At the ML-r2SCAN level, Mg dissolved in Cu at 600 K shows a free energy of segregation to grain boundaries of -0.46 eV.
According to ML-r2SCAN, SiO2/HfO2 (amorphous, oxide dipole layer with Ba/Ca = 75/25) (remark: a learned potential made the glass; this method failed a lab check; the HfO2 is largely crystalline) has a threshold shift of -1.278 V.
At the ML-r2SCAN level, TaPtSb (P-4m2) shows a shear modulus of 51 GPa.
At the ML-r2SCAN+rVV10 with HSE06 band edges level, an Os(0001)/cubic perovskite-type KMgF3(110) stack shows an electron barrier of 3.74 eV.
According to ML-r2SCAN, Ba5Ca5Mg4AgRh (P-3m1) has a shear modulus of 8.5 GPa.
According to ML-r2SCAN, ErAs on ZnTe(110) has an interface energy of 0.23 J/m².
According to ML-r2SCAN, the CdTe(110)/TiAl interface has an interface energy of 0.74 J/m².
According to ML-r2SCAN+U, Na4Zn2Ni15O23 (C2/m) has a predicted band gap of 0.00 eV.
According to ML-r2SCAN with HSE06 band edges, the 4H-SiC(0001)/Sc3In interface (remark: this method failed a lab check) has an electron barrier of 1.11 eV.
At the ML-r2SCAN level, the (310) face of FeCo4Ga (C2/m) shows a surface energy of 2.15 J/m².
According to ML-r2SCAN, the neutral point defect Vac_In in Y2In3Si (P42/mnm) (In-rich) has a formation energy of 0.75 eV.
At the ML-r2SCAN+rVV10 with HSE06 band edges level, the point defect Ir_Hg in mercury(II) selenide (P3221) (at the allowed chemical potentials that minimize its formation energy) (remark: further charges may be stable) shows a formation energy with Fermi level in mid gap of 1.44 eV.
At the ML model of a dielectric-dependent hybrid + SOC level, β-Al1.25In0.25Ga0.5O3/β-Al0.25Ga1.75O3 on β-Al0.5In0.25Ga1.25O3(010) (remark: this method failed a lab check) shows an electron barrier from the first layer into the second of -0.50 eV.
According to ML-r2SCAN+rVV10, RbNaPaBr6 (P-31c) has a formation energy of -1.82 eV per atom.
According to ML-HSE06 + SOC, the junction between ZnSTe (87.5% Te) and In0.0625Al0.5625Ga0.375As0.5Sb0.5 grown on InP(001) (remark: this method failed a lab check) has an electron barrier from the first layer into the second of -0.17 eV.
According to ML-r2SCAN, Si/Br site exchange in Si3O6Br (C2/m) (charge: 0) has an energy to exchange two nearby atoms of 7.93 eV.